crystal, space group, system, method, γ_surf [J m⁻²]
Nd6S7Se2, P2/m, (10-1) surface, ML-r²SCAN, 0.59